These calculated values have been blurred a little, so none is exact.

The approximate r²SCAN (VASP, relaxed, force limit: 0.01) value of the shift of the electron barrier for substitutional P on Si site 1 (3 Ge and 1 Si neighbors) in layer 2 of the a-Ti0.50(Si,Ge)0.50/Si0.5Ge0.5 interface (sample 4) is -0.22 eV.
The approximate r²SCAN (VASP, relaxed) prediction for the shift of the electron barrier of substitutional P on Si site 1 (1 Ge and 3 Si neighbors) in layer 5 of the a-Ti0.62(Si,Ge)0.38/Si0.5Ge0.5 interface (sample 3) is -0.82 eV.
Approximate HSE06+SOC puts the shift of the electron barrier for substitutional B on Si site 2 (2 Ge and 2 Si neighbors) in layer 3 of the a-Ti0.33(Si,Ge)0.67/Si0.5Ge0.5 interface (sample 1) at about 0.7 eV.
The predicted shift of the electron barrier for Sn for Ge in the film (site 1, with 4 Ni and 2 Si as neighbours) at a contact of amorphous Ni0.50(Si,Ge)0.50 on Si0.5Ge0.5, sample 2, using approximate HSE06+SOC, is about 0.22 eV.
Method: approximate r²SCAN (Ansatz, on VASP's structure); property: shift of the electron barrier; structure: the Sn dopant occupying void site 1, surrounded by 4 Ti and 5 Si atoms, in the film of amorphous-Ti0.50Si0.50-on-Si contact sample 23; value: -0.3 eV.
